Estimated by a model fitted to DFT

ML-predicted r²SCAN gives diffusion of In-site Na via In vacancies in In2O3 (No. 206) (bixbyite, q=-5) a migration barrier of 1.94 eV.
ML-estimated HSE06 predicts that the complex formed by a substitutional P atom and a substitutional Te atom in Ge (remark: shallow levels aren't counted) has a double donor level (2+/+) above Ev of 0.15 eV.